Estimates, from a fitted model

compound | ML-estimated elastic stiffness c_44 [gigapascals]
Rb<sub>0.98</sub>Ag<sub>0.02</sub>MnF<sub>3</sub> = 30.5
Ta3Nb2 = 53
Mo<sub>3</sub>Sb<sub>3.67</sub>Te<sub>3.33</sub> = 66
ClO<sub>2</sub> (chlorine(IV) oxide) = 4.82
YTi2 = 30.1
Pr0.85Eu0.15 = 16.2
Sr<sub>8</sub>In<sub>7</sub> = 22.7
BiAg<sub>3</sub> = 18.2